# Predictions of a model fitted to DFT for known or invented materials (not simulated directly)

| Compound | Symmetry | System | Functional | Remark | Result |
|---|---|---|---|---|---|
| Hg0.1875Zn0.8125S0.25Se0.75/Zn0.9375Mg0.0625Se heterojunction, strained to Hg0.25Mg0.75S (110) | - | - | ML-HSE06 with spin–orbit coupling | this method failed a lab check | valence band offset E_v(Hg0.1875Zn0.8125S0.25Se0.75) − E_v(Zn0.9375Mg0.0625Se) 0.08 eV |
| KPd2In3 | Cmcm | K and Pd on each other's sites, charge: 0 | ML-DFT-r2SCAN | - | close anti-site pair energy 1.91 eV |